Estimated by a model fitted to DFT

Co2FeAl(110)/MnO(100); estimated r2SCAN+rVV10 (remark: this method failed a lab check: work of separation); work of separation per unit area 1.4 J/m²
Pd(111) on Hf-ended HfB2(0001) (aluminium diboride structure); estimated r2SCAN+rVV10 (remark: this method has passed no lab check, and failed one on pairs that react); interface separation energy 5.7 J/m²
Li(110)/anti-CdI2-structured Nb2C(0001); estimated r2SCAN+rVV10 (remark: this method has passed no lab check, and failed one on pairs that react); interface separation energy 2.3 J/m²
P-62m Pd2Si(0001) on P21/m V2O5(001); estimated r2SCAN+rVV10 (remark: this method failed a lab check: work of separation); work of separation per unit area 1.2 J/m²
Y2C(0001)/YCu5(0001); estimated r2SCAN+rVV10; work of separation per unit area 2.6 J/m²
ZrGe(001)/AgScSe2(0001); estimated r2SCAN+rVV10 (remark: this method failed a lab check: work of separation); work of separation per unit area 1.8 J/m²
HfSi2(021)/Cu(100); estimated r2SCAN+rVV10; work of separation per unit area 3.1 J/m²
FeRh(100)/CsCuO(010); estimated r2SCAN+rVV10 (remark: this method failed a lab check: work of separation); work of separation per unit area 0.5 J/m²
Ru(0001)/NiSi(001); estimated r2SCAN+rVV10; work of separation per unit area 4.2 J/m²
Ir(111) on N-ended Ti3AlN(111) (antiperovskite structure); estimated r2SCAN+rVV10 (remark: this method has passed no lab check, and failed one on pairs that react); interface separation energy 4.3 J/m²
Cr3C(010)/SrMg(111); estimated r2SCAN+rVV10; work of separation per unit area 2.6 J/m²
Na3OCl(100)/PbSe(110); estimated r2SCAN+rVV10; work of separation per unit area 0.7 J/m²